Machine-learning estimates for real and hypothetical materials.

When Ba2SrHfY6 [P4222] is calculated with ML-r2SCAN, the ħω_p is 1.49 eV.
We ran ML-r2SCAN on Al2Pt2Ru3 [Pbcm, No. 57] and found that its ħω_p is 2.68 eV.
We ran ML-r2SCAN on Pd9Cr2Mn [P4/mmm, No. 123] and found that its ħω_p is 3.76 eV.
When Ge5Mo6W4 [P21/m] is calculated with ML-r2SCAN, the ħω_p is 2.95 eV.
We ran ML-r2SCAN on NbZr7Dy2Ba2N8 [Pmma, No. 51] and found that its ħω_p is 2.73 eV.
We ran ML-r2SCAN on RuNi2Mg5 [I4/mcm, No. 140] and found that its ħω_p is 3.46 eV.
When Ti4N4F [I4/mmm, No. 139] is calculated with ML-r2SCAN, the ħω_p is 4.52 eV.
We ran ML-r²SCAN+U on NiBiSr2O6 [R-3, No. 148] and found that its ħω_p is 1.76 eV.
We ran ML-r2SCAN on Au3PtBa2Ge4 [P-4m2, No. 115] and found that its ħω_p is 4.52 eV.
We ran ML-r2SCAN on LaSrCuCa [F-43m] and found that its ħω_p is 2.49 eV.
When ScZrAs [P4/nmm] is calculated with ML-r2SCAN, the ħω_p is 3.48 eV.
When Sc8As3SbS4 [R-3m] is calculated with ML-r2SCAN, the ħω_p is 3.93 eV.